Formula	Space group	Case	Functional	Remark	Result
glassy Zr-La-O-N (cation ratio Zr:La = 55:45, N/(N+O) = 0.12)	-	-	ML-r2SCAN+rVV10	a learned potential made the glass	mass density (ρ) 5.82 g/cm^3
tetragonal Au₂CdO₄	I4₁/a	Au(Cd)	ML-HSE06	further charges may be stable	transition level ε(+/0) measured from the VBM 0.83 eV